Calculated results with some random noise added

1. WSe2 (P63/mmc), interstitial Sb atom [0], bulk 2H, unpaired electrons: 1: approximate r2SCAN (remark: r2SCAN's barrier changed by -0.13 eV from the smaller supercell to the larger, so it may not be converged in the cell's size) migration barrier (within the (0 0 1) plane) 0.13 eV
2. TaN (P-6m2), silicon hopping via vacancies, WC-type, on Ta's site, paired with a vacancy of Ta: approximate r2SCAN migration barrier (within the (0 0 1) plane) 4.15 eV
3. MoS2 (P63/mmc), interstitial sodium diffusion, bulk 2H, charge +1: approximate r2SCAN (remark: r2SCAN's barrier changed by -0.16 eV from the smaller supercell to the larger, so it may not be converged in the cell's size) migration energy (within the (0 0 1) plane) 1.16 eV
4. WS2 (P63/mmc), +1 state of Li_int, bulk 2H: approximate r2SCAN migration barrier (within the (0 0 1) plane) 0.29 eV
5. cubic BN, +1 state of the interstitial Li atom: approximate HSE06 migration enthalpy (in all three dimensions) 1.45 eV
6. GeO2, B in interstitial configuration with charge +3, α-quartz: approximate r2SCAN (remark: r2SCAN's barrier changed by +0.32 eV from the smaller supercell to the larger, so it may not be converged in the cell's size) kinetic barrier to long-range diffusion (along [0 0 1]) 0.91 eV
7. GaN, Hf_Ga–V_Ga complex in charge state -2, wurtzite: approximate r2SCAN activation energy for migration (within the (0 0 1) plane) 2.51 eV
8. zinc-blende ZnSe, Mg on Zn moving with a neighbouring V_Zn, q = -2: approximate HSE06 rate-limiting migration barrier (in all three dimensions) 1.24 eV
9. Si, Fe in interstitial configuration [0], diamond-cubic, unpaired electrons: 2: approximate HSE06 long-range migration barrier (in all three dimensions) 0.58 eV
10. garnet Y3Al5O12, Co_i^+3, unpaired electrons: 4: approximate r2SCAN migration energy (in all three dimensions) 1.15 eV
11. YOF, mobile interstitial P with charge +5, rhombohedral: approximate r2SCAN (remark: r2SCAN's barrier changed by -0.77 eV from the smaller supercell to the larger, so it may not be converged in the cell's size; In r2SCAN another form that isn't compact lies up to 0.1 eV below the one that the barrier counts from; In r2SCAN the search met a form with two or more host atoms on other elements' sites, 4.0 eV under the path's top; The r2SCAN search in 96 sites also met a path whose top is at only about 1.8 eV; The lowest form's or the saddle's largest moves, in the smaller cell and then in HSE06, add up to over 0.8 Å, so HSE06's value is less sure) long-range migration barrier (within the (0 0 1) plane) 2.94 eV
12. fcc Rh, F interstitial: approximate r2SCAN migration barrier (in all three dimensions) 0.55 eV
13. rock-salt TiN, B(i): approximate r2SCAN migration energy (in all three dimensions) 0.62 eV
14. CaF2 (Fm-3m), migration of interstitial N, fluorite-type, charge -1, unpaired electrons: 2: approximate HSE06 rate-limiting migration barrier (in all three dimensions) 1.42 eV
15. Si3N4 (P63/m), Au migration by the interstitial mechanism, β-phase, charge -1: approximate HSE06 migration enthalpy (along [0 0 1]) 0.36 eV
16. Al2O3 (C2/m), interstitial Mg diffusion, θ-phase, charge +2: approximate HSE06 migration barrier (along [0 1 0]) 0.74 eV
17. AlAs (F-43m), P in interstitial configuration carrying total charge -1, zinc-blende: approximate r2SCAN diffusion barrier (in all three dimensions) 1.17 eV
18. NiSi2, Mg_Ni bound to a nearest-neighbour Ni vacancy, fluorite-type: approximate r2SCAN (remark: In r2SCAN the search met a form with two or more host atoms on other elements' sites, 2.6 eV under the path's top; The r2SCAN search in 96 sites also met a path whose top is at only about 3.5 eV) energy barrier for diffusion (excluding formation) (in all three dimensions) 3.63 eV
19. AlN (P63mc), 0 state of Pd in interstitial configuration, wurtzite: approximate HSE06 kinetic barrier to long-range diffusion (within the (0 0 1) plane) 0.83 eV
20. ZnTe, K in interstitial configuration, q = +1, zinc-blende: approximate r2SCAN (remark: The lowest form's or the saddle's largest moves, in the smaller cell and then in HSE06, add up to over 0.8 Å, so HSE06's value is less sure) activation energy for migration (in all three dimensions) 1.31 eV
21. La2O3 (P-3m1), Al hopping via vacancies, hexagonal, on La's site, paired with a vacancy of La, charge -3: approximate r2SCAN (remark: The lowest form's or the saddle's largest moves, in the smaller cell and then in HSE06, add up to over 0.8 Å, so HSE06's value is less sure) migration enthalpy (within the (0 0 1) plane) 0.87 eV
22. HfZrO4, interstitially diffusing Ge with charge 0, ordered ferroelectric: approximate r2SCAN migration barrier (along [0 0 1]) 1.65 eV
23. Si2N2O (Cmc21), C_N with a neighbouring V_N, q = 0, orthorhombic: approximate r2SCAN activation energy for migration (along [0 0 1]) 5.63 eV
24. SiO2 (P3221), Al migration by the interstitial mechanism, α-quartz, charge +3: approximate HSE06 hopping barrier for long-range diffusion (along [0 0 1]) 0.4 eV